Estimated by a model fitted to DFT

Nb₃Te(110) [Pm3̄n]/Ru₂Si(100) [Pnma] stack by ML-r²SCAN+rVV10 → interface separation energy 5.88 J/m²
Cd(0001) on a Sr-ended orthorhombic perovskite-type SrSnO₃(010) substrate by ML-r²SCAN+rVV10 (remark: this method failed a lab check: a work of adhesion's change between two substrates) → work of interfacial separation per unit area 0.68 J/m²
Zr(0001) on an anti-CdI2-type Ta₂C(011̄1) substrate by ML-r²SCAN+rVV10 (remark: this method has passed no lab check, and failed one on pairs that react) → work of interfacial separation per unit area 4.16 J/m²
Ho(101̄0) [P6₃/mmc]/FeP₂(101) [Pnnm] stack by ML-r²SCAN+rVV10 (remark: this method failed a lab check: work of separation) → interface separation energy 3.65 J/m²
P-43m Cu3VS4(110) on Pna21 ZnSiN2(010) by ML-r²SCAN+rVV10 → interface separation energy 1.06 J/m²
CuZn(110) on a La-ended X1 oxyorthosilicate-type La₂SiO₅(010) substrate by ML-r²SCAN+rVV10 (remark: this method failed a lab check: a work of adhesion's change between two substrates) → work of interfacial separation per unit area 0.88 J/m²
SrNb₄O₆(001) [P4/mmm]/Ag₂SO₄(001) [Fddd] stack by ML-r²SCAN+rVV10 (remark: this method failed a lab check: work of separation) → interface separation energy 1.4 J/m²
InTe(100) [Fm3̄m]/MoN(101̄0) [P6₃mc] stack by ML-r²SCAN+rVV10 → interface separation energy 1.29 J/m²
Ga₂Te₅(101) [I4/m]/MgI₂(011̄1) [P3̄m1] stack by ML-r²SCAN+rVV10 → interface separation energy 0.19 J/m²
MgSe(100) [Fm3̄m]/SnF₃(100) [Fm3̄m] stack by ML-r²SCAN+rVV10 → interface separation energy 0.53 J/m²
Pt(111) [Fm3̄m]/LaSe(100) [Fm3̄m] stack by ML-r²SCAN+rVV10 → interface separation energy 3.07 J/m²
ScB₂(101̄1) [P6/mmm]/Zr₃AlN(021) [Cmcm] stack by ML-r²SCAN+rVV10 → interface separation energy 3.62 J/m²
Dy(0001) [P6₃/mmc]/NbPd₃(101) [I4/mmm] stack by ML-r²SCAN+rVV10 → interface separation energy 3.86 J/m²
LiPb(011̄2) [R3̄m]/SrO(100) [Fm3̄m] stack by ML-r²SCAN+rVV10 (remark: this method failed a lab check: work of separation) → interface separation energy 0.68 J/m²
ZrTe(101̄1) [P6̄m2]/CoGe(100) [C2/m] stack by ML-r²SCAN+rVV10 → interface separation energy 2.61 J/m²
Cu(100) [Fm3̄m]/Pt₂Si(112) [I4/mmm] stack by ML-r²SCAN+rVV10 → interface separation energy 3.18 J/m²
PtIn₂(111) [Fm3̄m]/NaInS₂(101̄4) [R3̄m] stack by ML-r²SCAN+rVV10 (remark: this method failed a lab check: work of separation) → interface separation energy 0.62 J/m²
K(110) on a B-type pentoxide-type Ta₂O₅(100) substrate by ML-r²SCAN+rVV10 (remark: this method failed a lab check: a work of adhesion's change between two substrates) → work of interfacial separation per unit area 0.85 J/m²
Nb₃Sn(111) [Pm3̄n]/Rh₂P(111) [Fm3̄m] stack by ML-r²SCAN+rVV10 → interface separation energy 3.72 J/m²
ZrS(001) [P4/nmm]/Tc(101̄1) [P6₃/mmc] stack by ML-r²SCAN+rVV10 → interface separation energy 2.89 J/m²
NbPd₃(101) [I4/mmm]/Ba₂ZnSb₂(011) [Ibam] stack by ML-r²SCAN+rVV10 (remark: this method failed a lab check: work of separation) → interface separation energy 2.12 J/m²
Be(0001) on MgF2(100) (rutile structure) by ML-r²SCAN+rVV10 (remark: this method failed a lab check: a work of adhesion's change between two substrates) → work of interfacial separation per unit area 0.26 J/m²
Rb₂HgO₂(001) [I4/mmm]/BaO₂(001) [I4/mmm] stack by ML-r²SCAN+rVV10 → interface separation energy 0.24 J/m²
B₁₃C₂(0001) [R3̄m]/ZnSnF₆(011̄2) [R3̄] stack by ML-r²SCAN+rVV10 (remark: this method failed a lab check: work of separation) → interface separation energy 1.11 J/m²
ScGe(001) [Cmcm]/Si₃Ge(112) [P4̄m2] [diamond structure (110)] stack by ML-r²SCAN+rVV10 (remark: this method failed a lab check: work of separation) → interface separation energy 1.97 J/m²
Ir(110) [Fm3̄m]/MoO₂(100) [P4₂/mnm] stack by ML-r²SCAN+rVV10 → interface separation energy 2.74 J/m²
HfN(100) [Fm3̄m]/PrMg₂(111) [Fd3̄m] stack by ML-r²SCAN+rVV10 → interface separation energy 1.84 J/m²
I-43d Th3P4(110) on Fm-3m SnF3(110) by ML-r²SCAN+rVV10 → interface separation energy 2.21 J/m²
Os(0001) [P6₃/mmc]/SnSb₂Te₄(0001) [R3̄m] stack by ML-r²SCAN+rVV10 (remark: this method failed a lab check: work of separation) → interface separation energy 1.93 J/m²
Fm-3m TiC(100) on P4mm PbTiO3(100) by ML-r²SCAN+rVV10 (remark: this method failed a lab check: work of separation) → interface separation energy 1.45 J/m²
AgScO₂(0001) [R3̄m]/BN(0001) [P6₃/mmc] stack by ML-r²SCAN+rVV10 → interface separation energy 0.57 J/m²
TmMg(100) [Pm3̄m]/HfSe₃(001) [P2₁/m] stack by ML-r²SCAN+rVV10 (remark: this method failed a lab check: work of separation) → interface separation energy 2.82 J/m²